Surrogate-model predictions

At the ML-r2SCAN+rVV10 level, Pt(111) on Ta2B(101) (CuAl2 structure) (remark: this method has passed no lab check, and failed one on pairs that react) shows a separation work of 5.4 J m-2.
According to ML-r2SCAN+rVV10, Ni2In3(10-10)/MgTiO3(0001) (remark: this method failed a lab check: work of separation) has an ideal work of separation (W_sep) of 1.15 J m-2.
According to ML-r2SCAN+rVV10, Sr2NI(10-14)/Ag2BaS2(10-11) has an ideal work of separation (W_sep) of 0.76 J m-2.
According to ML-r2SCAN+rVV10, Ti9Se2(010)/In(110) has an ideal work of separation (W_sep) of 1.84 J m-2.
According to ML-r2SCAN+rVV10, CuAl2(110)/Hf(10-10) has an ideal work of separation (W_sep) of 3.34 J m-2.
At the ML-r2SCAN+rVV10 level, WB(112)/SrPd2(100) shows an ideal work of separation (W_sep) of 2.73 J m-2.
At the ML-r2SCAN+rVV10 level, Cu(100)/SiC2N4(100) (remark: this method failed a lab check: work of separation) shows an ideal work of separation (W_sep) of 1.03 J m-2.
At the ML-r2SCAN+rVV10 level, PtP2(100)/Sb2Se3(100) shows an ideal work of separation (W_sep) of 0.67 J m-2.
According to ML-r2SCAN+rVV10, P4/mmm MnPt(001) on R-3m CaCN2(01-12) (remark: this method failed a lab check: work of separation) has an ideal work of separation (W_sep) of 0.73 J m-2.
According to ML-r2SCAN+rVV10, BaAg5(0001)/Nb2GaC(0001) has an ideal work of separation (W_sep) of 3 J m-2.
At the ML-r2SCAN+rVV10 level, LaMg3(100)/Fe3O4(100) shows an ideal work of separation (W_sep) of 2.25 J m-2.
According to ML-r2SCAN+rVV10, Mo2N(001) covered by AgMg(110) (remark: this method has passed no lab check, and failed one on pairs that react) has a separation work of 2.23 J m-2.
According to ML-r2SCAN+rVV10, Ru(10-11)/RuSb2(110) (remark: this method failed a lab check: work of separation) has an ideal work of separation (W_sep) of 2.71 J m-2.
At the ML-r2SCAN+rVV10 level, NbGe2(10-10)/ThTe(110) shows an ideal work of separation (W_sep) of 2.25 J m-2.
At the ML-r2SCAN+rVV10 level, Pb(001) on CaMoO4(001) (scheelite structure) (remark: this method failed a lab check: a work of adhesion's change between two substrates) shows a separation work of 0.35 J m-2.
At the ML-r2SCAN+rVV10 level, MgGeP2(101)/PbZrO3(001) shows an ideal work of separation (W_sep) of 1.22 J m-2.